Estimated by a model fitted to DFT

α-Al2O3, nearest-neighbour pair of the Li interstitial and Hf occupying one Al site; surrogate HSE06 (remark: shallow levels aren't counted); transition level above valence band (-1/-2) 7.91 eV
InGaZnO4 (space group P2/m), nearest-neighbour pair of one Zr atom in place of a host Zn atom and the Nb_Zn substitutional defect, an ordered alloy; ML-estimated HSE06; complex binding energy, Nb_Zn(+3) + Zr_Zn(+2) → Nb_Zn–Zr_Zn(+5) -1.41 eV
monoclinic HfO2, 1NN complex of C occupying one Hf site with Ba occupying one Hf site; ML-predicted HSE06; neutral binding energy 2.4 eV
wurtzite GaN (space group P63mc), nearest-neighbour pair of a single Be interstitial and an extra N atom between lattice sites; ML-predicted HSE06 (remark: shallow levels aren't counted); transition level above valence band (+3/+2) 0.14 eV
4H-SiC, F_i-Na_i pair; ML-HSE06; Fermi-level-dependent binding energy at mid-gap 0.86 eV
β-Ga2O3, Cu on Ga's site next to interstitial F; ML-predicted HSE06 (remark: shallow levels aren't counted); ε(-2/-3) − E_V 3.3 eV
monoclinic ZrO2 (space group P21/c), Nb on the Zr site beside Ba in place of one Zr atom; ML-estimated HSE06 (remark: shallow levels aren't counted); location of ε(+2/+1) above the valence band edge 0.54 eV
α-quartz SiO2, substitutional Sc on the Si site adjacent to Al substituting for Si; surrogate HSE06 (remark: shallow levels aren't counted); +1/0 level relative to the VBM 0.51 eV